Surrogate-model predictions

According to estimated HSE06, Cl on the P sublattice with a single Si atom replacing In as its nearest neighbour in zinc-blende InP (remark: shallow levels aren't counted) has a +3/+1 level below the conduction band minimum of 0.75 eV.